| Crystal | Symmetry | Case | Theory | Remark | Result |
|---|---|---|---|---|---|
| PtTe<sub>2</sub> contact to GaSe monolayer | - | - | ML-r²SCAN+rVV10 | - | unrelaxed work of separation 0.2 J/m² |
| Ca2ZnO2Br2 | I4/mmm | (001) surface | ML-r²SCAN | - | ionization energy 6.5 eV |
| a-Ga–Sn–Si (72 at.% Ga, 18 at.% Sn and 10 at.% Si) | - | - | ML-r²SCAN+rVV10 | a learned potential made the glass | density 5.7 g/cm³ |
| B<sub>6</sub>K<sub>3</sub>O<sub>18</sub>Sb<sub>2</sub>Ta | P-1, no. 2 | - | ML-r²SCAN | - | electronic permittivity by r2SCAN 2.8 |